Machine-learning estimates, not calculations

{"formula": "hexagonal Ti5Si3 (10-11)/orthorhombic V6Si5 (011) stack", "xc": "ML-estimated r2SCAN+rVV10", "work of separation W_sep [J m⁻²]": 4.07}
{"formula": "I4/mmm WSi2(001) on Fm-3m RbCl(100)", "xc": "ML-estimated r2SCAN+rVV10", "remark": "this method failed a lab check: work of separation", "work of separation W_sep [J m⁻²]": 0.36}
{"formula": "Im-3m Nb(100) on P42/mnm ZnSb2O6(100)", "xc": "ML-estimated r2SCAN+rVV10", "remark": "this method failed a lab check: work of separation", "work of separation W_sep [J m⁻²]": 3.95}
{"formula": "monoclinic Cu6Sn5 (100)/hexagonal Mg (10-11) stack", "xc": "ML-estimated r2SCAN+rVV10", "work of separation W_sep [J m⁻²]": 1.72}
{"formula": "cubic ZrRu (111)/cubic Co2MnAl (100) stack", "xc": "ML-estimated r2SCAN+rVV10", "work of separation W_sep [J m⁻²]": 4.4}
{"formula": "tetragonal AgGaSe2 (110)/cubic Na2Se (111) stack", "xc": "ML-estimated r2SCAN+rVV10", "work of separation W_sep [J m⁻²]": 0.28}
{"formula": "Pnnm RuSb2(010) on P63/mmc BN(0001)", "xc": "ML-estimated r2SCAN+rVV10", "work of separation W_sep [J m⁻²]": 0.36}
{"formula": "hexagonal Nb2AlC (10-10)/orthorhombic V6Si5 (011) stack", "xc": "ML-estimated r2SCAN+rVV10", "work of separation W_sep [J m⁻²]": 2.77}
{"formula": "orthorhombic FeAl6 (111)/cubic Li (100) stack", "xc": "ML-estimated r2SCAN+rVV10", "work of separation W_sep [J m⁻²]": 1.72}
{"formula": "tetragonal WB (001)/trigonal Sb2Te (0001) stack", "xc": "ML-estimated r2SCAN+rVV10", "work of separation W_sep [J m⁻²]": 1.23}
{"formula": "Pnma MoGe2(100) on P4/nmm InBi(001)", "xc": "ML-estimated r2SCAN+rVV10", "work of separation W_sep [J m⁻²]": 1.2}
{"formula": "rhombohedral Zr3O (0001)/cubic SmRh (111) stack", "xc": "ML-estimated r2SCAN+rVV10", "work of separation W_sep [J m⁻²]": 3.62}